Q: What does ML-r2SCAN meta-GGA give for Pt at infinite dilution in iron (P6$_{3}$/mmc)?
A: The ΔH$_{sol}$ (elemental solute reference) is -0.51 eV.